## rock salt-type CaO (110) with a RuAl (110) overlayer
ML-r²SCAN+rVV10 with HSE06 band edges results
electron barrier: 2.0 eV

## IrO2 (110)/monolayer h-BN contact
ML-r²SCAN+rVV10 with HSE06 band edges results
remark: this method failed a lab check
electron barrier: 4.0 eV

## MgZnAg8Pt3 (P-6), (21-30) surface
ML-r2SCAN results
work function: 4.3 eV

## Cr (110)/monolayer MoSi2N4 contact
ML-r²SCAN+rVV10 with HSE06 band edges results
remark: this method failed a lab check
electron barrier: 0.0 eV

## KLiCrW2O8 (P-1)
ML-HSE06 results
electronic permittivity: 3.7

## NaCuTiO3 (R3c)
ML-HSE06 results
remark: without LO-TO splitting
highest zone-center phonon frequency: 782 cm-1

## Sn2GeRuS4 (Cc)
ML-r2SCAN results
predicted band gap: 1.2 eV

## La6NbO12 (R-3)
ML-HSE06 results
predicted band gap: 0.0 eV

## amorphous C60Si33N7 (mass density 2.909 g cm⁻³)
ML-r²SCAN+rVV10 results
remark: a learned potential made the glass
Young's modulus: 299 GPa

## Co10Hf3O16 (R-3m)
ML-r²SCAN+U+rVV10 results
shear modulus: 52 GPa

## LaGa5P2S2O12 (I4/mmm), (101) surface plane, from the bulk band edges
ML-r2SCAN results
ionization energy: 6.6 eV

## SrTiO3 (110) covered by Li2Te (111)
ML-r²SCAN+rVV10 with HSE06 band edges results
valence offset (film less substrate): 2.5 eV

## WMoO3 (R3c), O interstitial
ML-HSE06 results
remark: further charges may be stable
transition level above valence band (+1/0): 0.4 eV

## MnSi(AlO3)2 (R-3)
ML-r²SCAN+U results
remark: without LO-TO splitting
highest zone-center phonon frequency: 833 cm-1

## amorphous TeO2–TiO2 (87 mol% TeO2, 13 mol% TiO2)
ML-r²SCAN with HSE06's shift results
remark: a learned potential made the glass; this method failed a lab check
predicted Tauc gap: 3.5 eV

## Ca3ZnGa2 (P-3m1)
ML-r2SCAN results
formation energy: -0.4 eV/atom

## paratellurite-type TeO2 (100) with an Au (111) overlayer
ML-r²SCAN+rVV10 results
remark: this method failed a lab check
work of separation: 0.4 J/m²

## WIr in contact with AlGaN2 (10-10)
ML-r2SCAN results
interface energy: 2.6 J/m²

## SrHfO3/KTaO3 interface, strained to YScO3 (001)
an ML model of a dielectric-dependent hybrid + SOC results
remark: this method failed a lab check
hole barrier from the first layer into the second: -0.1 eV

## GaScO3 (C2/m), (001) surface
ML-RPBE results
adsorption energy of OH by RPBE: 1.4 eV

## RbCe2AgS4 (Cmcm)
ML-r2SCAN results
electronic permittivity by r2SCAN: 5.6

## Lu2Rh (Pnma)
ML-r²SCAN+rVV10 results
bulk modulus: 84 GPa

## ZnRu2O5 (Cmcm)
ML-r2SCAN results
predicted band gap: 0.0 eV

## WN (10-10) deposited on RuGa2 (010)
ML-r²SCAN+rVV10 with HSE06 band edges results
remark: this method failed a lab check
electron barrier: 0.7 eV